Estimated by a model fitted to DFT

When a single N interstitial paired with one I atom in place of a host O atom at nearest-neighbour distance in o-HfO2 (Pca21) is calculated with ML-estimated HSE06, the energy gain upon I_O(+1) + N_i(+1) → I_O–N_i(+2) is 0.17 eV.